Surrogate-model predictions

{"compound": "anatase titanium dioxide", "system": "defect pair of a manganese atom occupying a titanium lattice site and a carbon atom occupying an oxygen lattice site", "method": "ML-hybrid DFT (HSE06)", "binding energy of the complex (positive if bound) for (C(O)–Mn(Ti))••••• formed from C(O)•••••• + Mn(Ti)′ [eV]": 1.43}
{"compound": "monoclinic HfO2", "space_group": "P21/c", "system": "B on Hf's site next to B on Hf's site", "method": "estimated hybrid DFT (HSE06)", "binding energy of the complex (positive if bound) for (B(Hf)–B(Hf))• formed from B(Hf)× + B(Hf)• [eV]": 1.88}
{"compound": "GaN (gallium nitride)", "system": "defect pair of a nitrogen interstitial and a missing gallium atom", "method": "estimated hybrid DFT (HSE06)", "binding energy of the complex (positive if bound) for neutral pair from neutral constituents [eV]": 4.8}
{"compound": "molybdenite (molybdenum disulfide)", "space_group": "P6₃/mmc", "system": "defect pair of a beryllium interstitial and a zinc atom occupying a molybdenum lattice site", "method": "estimated hybrid DFT (HSE06)", "binding energy of the complex (positive if bound) for Fermi level in the middle of the gap [eV]": 2.38}
{"compound": "GaSb (gallium antimonide)", "system": "defect pair of a titanium atom occupying a gallium lattice site and an oxygen atom occupying an antimony lattice site", "method": "estimated hybrid DFT (HSE06)", "binding energy of the complex (positive if bound) for (O(Sb)–Ti(Ga))•• formed from O(Sb)• + Ti(Ga)• [eV]": 0.14}
{"compound": "wurtzite AlN", "space_group": "P63mc", "system": "C on Al's site next to interstitial Li", "method": "estimated hybrid DFT (HSE06)", "binding energy of the complex (positive if bound) for Fermi level in the middle of the gap [eV]": 0.31}
{"compound": "Ge (germanium)", "system": "defect pair of a substitutional tellurium atom and a substitutional bismuth atom", "method": "surrogate hybrid DFT (HSE06)", "binding energy of the complex (positive if bound) for (Bi(Ge)–Te(Ge))••• formed from Bi(Ge)• + Te(Ge)•• [eV]": -0.69}
{"compound": "α-Al2O3", "space_group": "R-3c", "system": "Se on O's site next to interstitial F", "method": "estimated hybrid DFT (HSE06)", "binding energy of the complex (positive if bound) for (Se(O)–Fᵢ)′ formed from Se(O)× + Fᵢ′ [eV]": 0.4}
{"compound": "2H-WSe2", "space_group": "P63/mmc", "system": "K on W's site next to a vacancy of W", "method": "surrogate hybrid DFT (HSE06)", "binding energy of the complex (positive if bound) for (K(W)–V(W))′′ formed from K(W)′ + V(W)′ [eV]": 2.63}
{"compound": "h-BN", "space_group": "P63/mmc", "system": "Sn on B's site next to interstitial F", "method": "estimated hybrid DFT (HSE06)", "binding energy of the complex (positive if bound) for (Sn(B)–Fᵢ)′ formed from Sn(B)× + Fᵢ′ [eV]": 1.14}
{"compound": "m-zirconia", "system": "defect pair of a niobium atom occupying a zirconium lattice site and a barium atom occupying a zirconium lattice site", "method": "ML-predicted hybrid DFT (HSE06)", "binding energy of the complex (positive if bound) for Fermi level at the conduction band minimum [eV]": -0.23}
{"compound": "zircon (ZrSiO₄)", "system": "defect pair of an yttrium atom occupying a zirconium lattice site and an arsenic atom occupying a silicon lattice site", "method": "surrogate hybrid DFT (HSE06)", "binding energy of the complex (positive if bound) for (As(Si)–Y(Zr))× formed from As(Si)• + Y(Zr)′ [eV]": 0.42}